BaCa2V18O48 in P-1, (100) surface by ML-r²SCAN+U → ionization energy 8.01 eV
(001)-oriented triclinic C44H28LiN4 surface in P-1 by ML-DFT (r2SCAN) → ionization energy 4.10 eV
(001)-oriented monoclinic Rb2Nb3Br9 surface in C2/m by ML-DFT (r2SCAN) → ionization energy 4.74 eV
(11-20)-oriented rhombohedral LaMoN3 surface in R3c by ML-DFT (r2SCAN) → ionization energy 5.39 eV